Rough figures, taken from calculations and perturbed at random

formula  case  method  remark  result
monoclinic HfO2  Zr_Hf-V_Hf pair  approximate HSE06  the host may rearrange around Zr_Hf–v_Hf(-1); the host may rearrange around v_Hf(-1)  energy lowering upon pairing, Zr_Hf(0) + v_Hf(-1) → Zr_Hf–v_Hf(-1) -0.38 eV
α-GaN  substitutional iron on the gallium sublattice  approximate HSE06  -  energy of the 0/-1 transition above the valence band top 2.48 eV